# ML estimates for real and hypothetical materials (not first-principles results)

ML-r2SCAN meta-GGA run on a-W75Co25 (remark: a learned potential made the glass) finished: formation energy per atom = 0.4 eV/atom
ML-r²SCAN with hybrid band edges run on Ba2Ho2O5 on GaN (remark: a learned potential made the glass; this method failed a lab check; 4f levels left out) finished: conduction band offset E_c(insulator) − E_c(semiconductor) = 1.2 eV
ML-r2SCAN meta-GGA run on OsBaB (space group Pmmn) finished: enthalpy of formation = -0.2 eV/atom
ML-r2SCAN meta-GGA run on Be6Si3SnGe2As12 (space group Cc), neutral Be vacancy, Be-rich chemical potentials finished: E_form = 2.6 eV